Machine-learning estimates for possibly hypothetical materials

With ML-r2SCAN+rVV10, we obtain for the (010) surface of FeSb6O8(SO4)2 (P-1) (from the bulk band edges) an ionization energy of 5.53 eV. With ML-HSE, we obtain for the (112̄0) facet of rhombohedral Y₆SeO₁₂ (R3̄) (from the bulk band edges) an ionization energy of 5.06 eV. Calculations on the (100) facet of double perovskite OsLa₂NaO₆ (from the bulk band edges) with ML-HSE yield an ionization energy of 3.92 eV. Calculations on the (111̄) facet of monoclinic MgBi₂Se₄ (C2/m) (from the bulk band edges) with ML-HSE yield an ionization energy of 5.51 eV. Calculations on the (010) surface of La3ScO6 (Cmc21) (from the bulk band edges) with ML-HSE yield an ionization energy of 6.39 eV. With ML-r²SCAN, we obtain for the (110) facet of orthorhombic CdSr₃O₄ (Pmn2₁) (from the bulk band edges) an ionization energy of 3.80 eV. With ML-r²SCAN, we obtain for the (101̄0) facet of hexagonal Li₃P (P6₃/mmc) (from the bulk band edges) an ionization energy of 3.10 eV. With ML-HSE, we obtain for the (121) facet of orthorhombic AlLaO₃ (Imma) (from the bulk band edges) an ionization energy of 7.42 eV. Calculations on the (101̄0) facet of hexagonal GaInS₂ (P6₃mc) (from the bulk band edges) with ML-r²SCAN yield an ionization energy of 5.49 eV. With ML-r2SCAN+rVV10, we obtain for the (112̄0) facet of rhombohedral Y₂Ca₃Sb₄ (R3) (from the bulk band edges) an ionization energy of 3.67 eV. Calculations on the (110) facet of cubic Zr₂ThN₄ (Fd3̄m) (from the bulk band edges) with ML-HSE yield an ionization energy of 3.71 eV. With ML-r²SCAN, we obtain for the (101̄4) facet of rhombohedral HoNaS₂ (R3̄m) (from the bulk band edges) (remark: 4f levels left out) an ionization energy of 5.44 eV.